Machine-learning estimates, not calculations

zinc-blende GaAs, Sn-on-Ga substitution adjacent to the O_i defect by ML-HSE06 -> equilibrium binding energy at the conduction band's bottom 0 eV
rhombohedral LaAlO3, Ge occupying one Al site directly beside an interstitial Fe atom by estimated HSE06 -> energy lowering upon pairing, Ge_Al(+1) + Fe_i(+3) → Ge_Al–Fe_i(+4) -0.47 eV